ML estimates for known or invented materials

ML-r2SCAN run on Ga–Sc–Ta–O glass (27.4 at.% Ga, 7.7 at.% Sc, 3.5 at.% Ta and 61.4 at.% O) (remark: a learned potential made the glass) finished: energy of formation (E_form) = -2.58 eV atom⁻¹
ML-r²SCAN+D3 run on GaSiAsTeSe glass (atomic ratio Ga:Si:As:Te:Se = 6:16:9:21:48) (remark: a learned potential made the glass) finished: energy of formation (E_form) = -0.22 eV atom⁻¹
ML-r²SCAN+D3 run on amorphous Si21Se56S23 (remark: a learned potential made the glass) finished: energy of formation (E_form) = -0.28 eV atom⁻¹
ML-r²SCAN+D3 run on GaSiSbSe glass (atomic ratio Ga:Si:Sb:Se = 6:35:13:46) (remark: a learned potential made the glass) finished: energy of formation (E_form) = -0.22 eV atom⁻¹
ML-r²SCAN+D3 run on GeAsS glass (atomic ratio Ge:As:S = 5:12:83) (remark: a learned potential made the glass) finished: energy of formation (E_form) = -0.02 eV atom⁻¹
ML-r2SCAN run on Si–Ta–O–N glass (30.4 at.% Si, 5.8 at.% Ta, 40.8 at.% O and 23 at.% N) (remark: a learned potential made the glass) finished: energy of formation (E_form) = -2.13 eV atom⁻¹
ML-r²SCAN+D3 run on SiAsS glass (atomic ratio Si:As:S = 23:27:50) (remark: a learned potential made the glass) finished: energy of formation (E_form) = -0.36 eV atom⁻¹
ML-r2SCAN run on Si–Y–Sc–O–N glass (18.2 at.% Si, 11.3 at.% Y, 9.3 at.% Sc, 49 at.% O and 12.2 at.% N) (remark: a learned potential made the glass) finished: energy of formation (E_form) = -2.96 eV atom⁻¹